| Formula | Space group | Theory | Conduction-band spin splitting Δc [meV] |
|---|---|---|---|
| C4H6I11AgO2 | C2/c | ML-r2SCAN + SOC | 0.0 |
| YbI2 (ytterbium(II) iodide) | P-3m1 | ML-r2SCAN + SOC | 0.0 |
| Se15H19ClI3 | P-1 | ML-r2SCAN + SOC | 0.0 |
| Nb6Mg3Si4O26 | P-62m | ML-r2SCAN + SOC | 0.0 |
| cubic double perovskite BiNaRb2F6 | - | ML-r2SCAN + SOC | 0.0 |
| LaNbNi2Sn2 | P21 | ML-r2SCAN + SOC | 5.7 |
| Li4BiH15C6O14 | R3 | ML-r2SCAN + SOC | 48.5 |
| Na2ScGaCl6 | R-3 | ML-r2SCAN + SOC | 0.0 |